# Learned estimates of DFT results for real and hypothetical materials

Calculations on Rb2SnCl6 (space group Fm-3m) (at 300 K) with ML-r2SCAN+rVV10 yield an isotopically pure lattice thermal conductivity of 0.6 W/(m K).